Estimated by a model fitted to DFT

{"compound": "wurtzite ZnO", "space_group": "P63mc", "system": "Re on Zn's site next to Zr on Zn's site", "method": "ML-predicted HSE06", "complex binding energy ((Re(Zn)–Zr(Zn))⁺³ formed from Re(Zn)⁺¹ + Zr(Zn)⁺², energy cost of separating the pair) [eV]": -0.76}
{"compound": "HfO2", "space_group": "Pca21", "system": "N migration by the interstitial mechanism, polar orthorhombic, charge -1", "method": "surrogate r2SCAN", "migration barrier [eV]": 0.87}
{"compound": "diamond cubic Si", "space_group": "Fd-3m", "system": "interstitial Fe next to interstitial Fe", "method": "ML-HSE06", "complex binding energy ((Fe(i)–Fe(i))⁰ formed from Fe(i)⁰ + Fe(i)⁰, energy cost of separating the pair) [eV]": 0.35}
{"compound": "alpha-quartz GeO2", "space_group": "No. 152", "system": "Nb substituting for Ge neighboring Nb substituting for Ge", "method": "ML-estimated HSE06", "complex binding energy (Fermi energy at mid-gap, energy cost of separating the pair) [eV]": -0.41}